Estimated by a model fitted to DFT

Calculations on the Ru(10-11)/Ra(110) interface with ML-predicted r2SCAN+rVV10 yield a work of separation per unit area of 2.22 J m⁻².
Calculations on the Na(110)/Zr(10-11) interface with ML-predicted r2SCAN+rVV10 yield a work of separation per unit area of 1.27 J m⁻².
Calculations on the TiB2(10-11)/MgAu(111) interface with ML-predicted r2SCAN+rVV10 yield a work of separation per unit area of 2.16 J m⁻².
With ML-predicted r2SCAN+rVV10, we obtain for Pbam Bi2Al4O9(100) on Pnma SrSnO3(001) a work of separation per unit area of 0.76 J m⁻².
Calculations on the hexagonal Co(0001)/BiSe2(100) interface with ML-predicted r2SCAN+rVV10 (remark: this method failed a lab check: work of separation) yield a work of separation per unit area of 2.32 J m⁻².
With ML-predicted r2SCAN+rVV10, we obtain for the MoP(10-11)/Ca(100) interface a work of separation per unit area of 2.18 J m⁻².
Calculations on the SrSn(010)/CuAu(001) interface with ML-predicted r2SCAN+rVV10 yield a work of separation per unit area of 1.78 J m⁻².
With ML-predicted r2SCAN+rVV10, we obtain for the LaYO3(110)/BaCu2O2(100) interface a work of separation per unit area of 1.32 J m⁻².
With ML-predicted r2SCAN+rVV10, we obtain for F-43m VFeSb(110) on R-3m RbLaO2(10-14) a work of separation per unit area of 0.93 J m⁻².
Calculations on the Zr3O(0001)/Mg2GeO4(111) interface with ML-predicted r2SCAN+rVV10 (remark: this method failed a lab check: work of separation) yield a work of separation per unit area of 4.47 J m⁻².
With ML-predicted r2SCAN+rVV10, we obtain for a TiN(001)/CaO(110) (rock salt type) stack (remark: this method failed a lab check: a work of adhesion's change between two substrates) an interface separation energy of 1.25 J m⁻².
Calculations on the ScNi2(111)/B13C2(0001) interface with ML-predicted r2SCAN+rVV10 yield a work of separation per unit area of 4.3 J m⁻².
With ML-predicted r2SCAN+rVV10, we obtain for Pm-3m BaMoO3(100) on Fm-3m InTe(100) a work of separation per unit area of 1.04 J m⁻².
Calculations on the Ag2GeS3(110)/MnTe(10-10) interface with ML-predicted r2SCAN+rVV10 yield a work of separation per unit area of 0.62 J m⁻².
Calculations on the Zr2InN(0001)/PdCoO2(01-15) interface with ML-predicted r2SCAN+rVV10 yield a work of separation per unit area of 4.51 J m⁻².
With ML-predicted r2SCAN+rVV10, we obtain for the Fe(110)/InGaZnO4(11-20) interface (remark: this method failed a lab check: work of separation) a work of separation per unit area of 2.12 J m⁻².
Calculations on the ScPt(110)/TiAlN2(001) [rock salt (100)] interface with ML-predicted r2SCAN+rVV10 yield a work of separation per unit area of 2.09 J m⁻².
Calculations on a Mo(110)/IrO2(110) (rutile type) stack with ML-predicted r2SCAN+rVV10 (remark: this method has passed no lab check, and failed one on pairs that react) yield an interface separation energy of 3.98 J m⁻².
Calculations on the Pd13Te3(111)/NiAl(110) interface with ML-predicted r2SCAN+rVV10 yield a work of separation per unit area of 3.15 J m⁻².
Calculations on the Cu(100)/ScB12(110) interface with ML-predicted r2SCAN+rVV10 yield a work of separation per unit area of 3.74 J m⁻².
Calculations on the Sr3Ti2O7(001)/ZnGa2Se4(100) interface with ML-predicted r2SCAN+rVV10 yield a work of separation per unit area of 0.27 J m⁻².
With ML-predicted r2SCAN+rVV10, we obtain for Pm-3m Fe4N(110) on Pnma YF3(010) (remark: this method failed a lab check: work of separation) a work of separation per unit area of 0.58 J m⁻².
With ML-predicted r2SCAN+rVV10, we obtain for Pm-3m FeCo(110) on P-6m2 WC(11-20) a work of separation per unit area of 4.4 J m⁻².
Calculations on the BaNb4O6(001)/cubic C(111) interface with ML-predicted r2SCAN+rVV10 (remark: this method failed a lab check: work of separation) yield a work of separation per unit area of 3.12 J m⁻².
Calculations on the Cu3Sn(100)/Cu3Au(111) interface with ML-predicted r2SCAN+rVV10 yield a work of separation per unit area of 2.64 J m⁻².
With ML-predicted r2SCAN+rVV10, we obtain for the Lu(10-10)/Pt(100) interface a work of separation per unit area of 6.01 J m⁻².
Calculations on the NiB(010)/RuSb2(110) interface with ML-predicted r2SCAN+rVV10 (remark: this method failed a lab check: work of separation) yield a work of separation per unit area of 1.5 J m⁻².
With ML-predicted r2SCAN+rVV10, we obtain for the ScS(100)/RhSi(100) interface a work of separation per unit area of 1.7 J m⁻².
Calculations on the NiAs(10-10)/NbTe2(10-1) interface with ML-predicted r2SCAN+rVV10 yield a work of separation per unit area of 0.56 J m⁻².
Calculations on a Tl(0001)/BiOCl(001) (matlockite type) stack with ML-predicted r2SCAN+rVV10 (remark: this method failed a lab check: a work of adhesion's change between two substrates) yield an interface separation energy of 0.42 J m⁻².
With ML-predicted r2SCAN+rVV10, we obtain for an Os(0001)/Si2N2O(110) (sinoite type) stack (remark: this method failed its lab check) an interface separation energy of 2.19 J m⁻².
With ML-predicted r2SCAN+rVV10, we obtain for the Zr2N2S(0001)/CaMg2As2(0001) interface a work of separation per unit area of 1.03 J m⁻².